Mn8Gd15AgO32 (C2/m) was studied in ML-r2SCAN, where its ΔEf equals -3.08 eV per atom.

amorphous silica covered by PdTi was studied in ML-r2SCAN (remark: a learned potential made the glass), where its work of separation with slabs frozen at the interface geometry equals 1.71 J m-2.

Within ML-r2SCAN+rVV10, a neutral vacant Se site in K3SbSe4 (potassium tetraselenoantimonate) (Cmc2_1, #36) (Se-rich) is found to have an E_f of 0.91 eV.

Within ML-HSE06, a Si atom occupying an Al lattice site in ordered AlSb0.75As0.25 (P-43m, #215) (remark: further charges may be stable) is found to have a (+/0) charge transition level above the VBM of 1.41 eV.